## ScAl₃ (111)/SnNb₂O₆ (100) interface
ML-r2SCAN+rVV10 with HSE06 band edges results
remark: this method failed a lab check
hole Schottky barrier: 1.8 eV

## Pt (100)/AgCu₂PS₄ (110) interface, fit 3
ML-r2SCAN+rVV10 with HSE06 band edges results
remark: this method failed a lab check
hole Schottky barrier: 0.8 eV

## Im-3m Nb(110) on R-3m Ca2PI(0001)
ML-r2SCAN+rVV10 with HSE06 band edges results
remark: this method failed a lab check
hole Schottky barrier: 1.4 eV

## Co₂MnGa (110)/Y₂Ge₂O₇ (001) interface
ML-r2SCAN+rVV10 with HSE06 band edges results
remark: this method failed a lab check
hole Schottky barrier: 4.2 eV

## P4/mmm FePt(001) on I-42m Ag2ZnSnS4(110)
ML-r2SCAN+rVV10 with HSE06 band edges results
remark: this method failed a lab check
hole Schottky barrier: 1.1 eV

## Co₂AlSi₂ (11-20)/Si₂N₂O (100) interface
ML-r2SCAN+rVV10 with HSE06 band edges results
remark: this method failed a lab check
hole Schottky barrier: 2.6 eV

## TaSi₂ (10-10)/BaS (100) interface
ML-r2SCAN+rVV10 with HSE06 band edges results
remark: this method failed a lab check
hole Schottky barrier: 2.5 eV

## Co₂AlSi₂ (11-20)/Mg₃Sb₂ (0001) interface
ML-r2SCAN+rVV10 with HSE06 band edges results
remark: this method failed a lab check
hole Schottky barrier: 0.4 eV